Task: estimate the ML-r2SCAN meta-GGA result for RuAu2Zn (No. 123).
Answer: 13 component of the elastic stiffness tensor in Voigt notation 154 GPa

Q: What does ML-r2SCAN meta-GGA give for Ir2(SO4)3 (No. 148)?
A: The 13 component of the elastic stiffness tensor in Voigt notation is 60 GPa.

Task: estimate the ML-r2SCAN meta-GGA result for Mg2SnSi2 (No. 2).
Answer: 13 component of the elastic stiffness tensor in Voigt notation 40 GPa

Q: What does ML-r2SCAN meta-GGA give for InZnGa (No. 187)?
A: The 13 component of the elastic stiffness tensor in Voigt notation is 39 GPa.

Task: estimate the ML-r2SCAN meta-GGA result for Mg3Pd2Zn4 (No. 143).
Answer: 13 component of the elastic stiffness tensor in Voigt notation 53 GPa

Q: What does ML-r2SCAN meta-GGA give for ordered Mg0.2Zn0.8O (No. 156)?
A: The 13 component of the elastic stiffness tensor in Voigt notation is 104 GPa.

Task: estimate the ML-r2SCAN meta-GGA result for Ni21Al2B20 (No. 139).
Answer: 13 component of the elastic stiffness tensor in Voigt notation 173 GPa

Q: What does ML-r2SCAN meta-GGA give for Ho2CoSi2 (No. 12)?
A: The 13 component of the elastic stiffness tensor in Voigt notation is 48 GPa.